ML estimates for materials that may not exist (not simulated directly)

ML-DFT-HSE06 predicts that Cs6Ta5ReOI4F30 (P1) has an estimated smallest direct gap of 2.31 eV.
ML-r²SCAN+U predicts that Ti4Nb6Sn2O21 (R-3m) has an inverse volume compressibility of 116 GPa.
ML-r²SCAN+U shifted to the HSE06 gap gives YTiO3 (P21/c) a maximum theoretical PV efficiency for a 0.5-micrometer-thick absorber (direct absorption only) of 16.7 %.
ML-r²SCAN+U predicts that Y2MoO5 (P4/m) has a linear pressure coefficient of Eg of -6 meV/GPa.